# A fitted model's guesses for possibly hypothetical materials (not simulated directly)

Sr₃Mg₄Ag₃S₁₀O₃₈ (space group No. 1) / ML-r2SCAN meta-GGA / valence-band hole effective mass: 17 m0
Hf₂N₂Po (space group No. 11) / ML-r2SCAN meta-GGA / valence-band hole effective mass: 0.4 m0
K₃CeBi₂Se₆ (space group No. 12) / ML-r2SCAN+rVV10 / valence-band hole effective mass: 40 m0
PbPu6O4(PO4)4 (space group P-1) / ML-HSE06 hybrid DFT / ε_s: 17
LaNiFeSn₂ (space group No. 131), (112) facet / an ML model of the study of adsorption in HSE06+D4 (starting from r2SCAN's structures) / adsorption energy ΔE_H calculated with HSE06+D4: -0.8 eV
Ir (space group Fm-3m), dilute Ni solute / ML-r2SCAN meta-GGA / solution energy E_sol (elemental solute reference): 0.2 eV
MgPdCu (space group No. 40) / ML-r2SCAN meta-GGA / bulk modulus B: 115 GPa
Ge₂₀Te₅₅Se₁₉Fe₆ glass / ML-r2SCAN+rVV10 (remark: a learned potential made the glass) / elastic modulus: 19 GPa
fcc Au (100)/rock-salt KH (100) / ML-r2SCAN+rVV10 with HSE06 band edges (remark: this method failed a lab check) / n-type barrier height: 1.4 eV
tetragonal TaAs (001)/orthorhombic BaB₂Se₆ (001) / ML-r2SCAN+rVV10 with HSE06 band edges (remark: this method failed a lab check) / n-type barrier height: 1.3 eV
ZnSnO3 (space group R-3), Rh on Sn's site / ML-HSE06 hybrid DFT (remark: further charges may be stable) / (+1/0) thermodynamic transition level above the valence band edge: 0.8 eV
Na₇TeP₇Au₇Se₁₄S₉ (space group No. 44) / ML-r2SCAN+rVV10 / average electron effective mass: 1.8 m0